compound & space group & theory & √⟨v_F²⟩ [×10⁵ m/s] \\
\hline
Ba$_{4}$Pd$_{3}$Sn & Pmm2 & ML-r²SCAN & 3.43 \\